Estimates, from a fitted model

Columns: ML-estimated tensile modulus [GPa]; ML-estimated bulk modulus [GPa]; ML-estimated α_L [10⁻⁶/K]
MoC (No. 187) | 567, 360, 4.7
Nd2Si2Zr7 | 110, 90, 9
V0.03Re0.97 (No. 194) | 430, 370, 6.4
ZnSbPt4 | 150, 190, 11
CaCu2 (No. 191) | 63, 62, 19
ordered Al0.5In0.5Rh | 200, 180, 11
Re0.93Ti0.07 | 390, 350, 6.2
Tb6GaSiTe4 | 90, 63, 13
Sc0.94V0.06N0.85O0.12 | 320, 200, 9
TaVCr2O8 | 210, 130, 5.5
Fe3.8Ge0.2N0.86 | 130, 160, 9
Ni0.83Cu0.17 | 200, 180, 13
Ca3ZrSn2O5 | 100, 76, 13
Nb2Te3O3F2 | 61, 46, 15
NdPd2As2 | 110, 100, 16
Ga0.23Ti0.77 (P63/mmc) | 140, 110, 11
MgMnPt2O6 | 180, 170, 7.6
Pb5Ni4Pt | 100, 100, 16
Fe85P15 | 180, 150, 11
MnSe0.01S0.99 | 63, 62, 9
ScCo5 | 180, 150, 11
As2Tm (No. 225) | 110, 80, 13
TaV2B4 | 524, 270, 6.4
Pb0.15Mg0.85 | 45, 37, 23